Output of a DFT surrogate for materials that may not exist.

ML-r2SCAN and r2SCAN+rVV10 predicts that Cd2AsI (space group R-3m, No. 166) has an optical dielectric constant of 8.5.
ML-DFT-HSE06 predicts that Mg4CrO4N (space group I4/mmm, No. 139) has an optical dielectric constant of 4.03.
ML-DFT-HSE06 predicts that Bi3Ga5O12 (space group Ia-3d) has an optical dielectric constant of 4.80.
ML-DFT-r2SCAN gives Ga4GeC4 (space group P63mc) an electronic part of the relative permittivity at the r²SCAN level of 8.5.
ML-DFT-r2SCAN gives shortite Na2Ca2(CO3)3 an electronic part of the relative permittivity at the r²SCAN level of 2.51.
ML-r2SCAN and r2SCAN+rVV10 predicts that Mg3Cu3BS6 (space group R-3m, No. 166) has an optical dielectric constant of 6.36.
ML-DFT-HSE06 predicts that Ag3CrO4Br (space group P4/nmm) has an optical dielectric constant of 4.80.
ML-DFT-r2SCAN gives Na5(BS2)2(S3) (space group I4/mmm, No. 139) an optical dielectric constant of 3.55.
ML-DFT-r2SCAN gives TlBaBiWO6 (space group R3, No. 146) an optical dielectric constant of 5.58.
ML-DFT-HSE06 predicts that lithium hypomanganate (space group Pmn21, No. 31) has an optical dielectric constant of 3.18.
ML-DFT-r2SCAN predicts that Hf3GeO8 (space group P2, No. 3) has an electronic part of the relative permittivity at the r²SCAN level of 4.44.
ML-r2SCAN+U and HSE06 gives Mg15ZnNi3TeO22 (space group P21/c, No. 14) an optical dielectric constant of 3.32.
ML-r2SCAN and r2SCAN+rVV10 gives La2USe5 (space group Pnma, No. 62) an optical dielectric constant of 9.1.
ML-HSE06, on the structure from r2SCAN+U+rVV10 predicts that Fe8Te9W3O48 (space group Pc, No. 7) has an optical dielectric constant of 4.35.
ML-DFT-HSE06 predicts that Y2ThMn2Si2N4O6 (space group I4/mmm, No. 139) has an optical dielectric constant of 5.26.
ML-DFT-r2SCAN gives InSi2AsSe6 (space group P-31c, No. 163) an electronic part of the relative permittivity at the r²SCAN level of 9.2.
ML-DFT-r2SCAN predicts that NaTl2Al3F12 (space group R-3m) has an optical dielectric constant of 2.33.
ML-r2SCAN and HSE06 gives La2CrO6 (space group C2/c, No. 15) an optical dielectric constant of 4.21.
ML-DFT-HSE06 predicts that bismuth metasilicate (space group Pnnm, No. 58) has an optical dielectric constant of 4.09.
ML-DFT-r2SCAN gives Na6OCl4 (space group R-3c, No. 167) an electronic part of the relative permittivity at the r²SCAN level of 2.45.
ML-r2SCANh predicts that SrMg7Hg8O16 (space group C2/m, No. 12) has an optical dielectric constant of 4.31.
ML-r2SCAN+U and HSE06 gives Ba7Mn2Al2O13 (space group C2/m, No. 12) an optical dielectric constant of 3.80.
ML-DFT-r2SCAN predicts that lithium metaantimonate (space group Fd-3m, No. 227) has an optical dielectric constant of 3.37.
ML-r2SCAN and r2SCAN+rVV10 predicts that Al4GeSb2Te (space group I-42m) has an optical dielectric constant of 10.1.